Surrogate-model predictions:

C15H13Br2ClN2O3 (P-1) / ML-r2SCAN+rVV10 / density: 1.92 g cm⁻³